Calculated results with some random noise added

approximate r2SCAN run on WSe2 (space group P63/mmc), Ag in interstitial configuration, q = +1, bulk 2H finished: long-range migration barrier (within the (0 0 1) plane) = 0.29 eV
approximate r2SCAN run on TaC (space group Fm-3m), Zr on the Ta site paired with a Ta vacancy, rock-salt finished: migration enthalpy (in all three dimensions) = 5.17 eV